Task: estimate the ML-r2SCAN with HSE06 band edges result for the Ca self-interstitial in CaMoO4 in I41/a, tetragonal (in the growth environment that most promotes this defect) (remark: further charges may be stable).
Answer: defect formation enthalpy with the Fermi energy at midgap 1.7 eV

Task: estimate the ML-r2SCAN+rVV10 with HSE06 band edges result for LiF (001) with a CuPd (110) overlayer.
Answer: Ec − EF at the interface 6.4 eV

Task: estimate the ML-r2SCAN result for VW in Pm-3m, cubic.
Answer: electrical resistivity at 300 K 8 uOhm cm

Q: What does ML-HSE06 with spin–orbit coupling give for AlGaAs (12.5% Al)/InP grown on InP(110) (remark: this method failed a lab check)?
A: The conduction band discontinuity ΔEc (positive if higher in InP) is 0.2 eV.